ML estimates for materials that may not exist (not first-principles results):

Q: What does ML-r2SCAN+rVV10 give for the (110) surface of ZnSnP14 (space group Pnma)?
A: The surface energy is 0.3 J/m².

Task: estimate the ML-r2SCAN meta-GGA result for the (201) surface of Sc₃BBi (space group Cmmm).
Answer: surface energy 1.1 J/m²

Q: What does ML-r2SCAN+rVV10 give for the (010) surface of Ag₂BaSnTe₂Se₂ (space group Fmm2)?
A: The surface energy is 0.4 J/m².

Q: What does ML-r2SCAN+rVV10 give for the (001) surface of Y₅Ge₄Se₁₄ (space group C2/m)?
A: The surface energy is 0.1 J/m².